Output of a DFT surrogate for materials that may not exist:

According to ML-r2SCAN+rVV10 with HSE06 band edges, R-3c LaAlO3(10-14) on P213 RuSi(100) has a valence band offset ΔEv (positive if lower in RuSi) of -3.48 eV. According to ML-r2SCAN+rVV10 with HSE06 band edges, the B1 MgO (100)/tetragonal BaWO₄ (001) interface has a valence band offset ΔEv (positive if lower in BaWO₄) of 1.87 eV.